Learned estimates of DFT results for possibly hypothetical materials

Crystal  Symmetry  Theory  Result
Ag2Au4In3  C2/m  ML-r²SCAN  Fermi-level DOS including spin-orbit effects 0.284 per eV per atom
orthorhombic La2Sc8V3Te12S4  Cmm2, no. 35  ML-r²SCAN+rVV10  Poisson ratio 0.246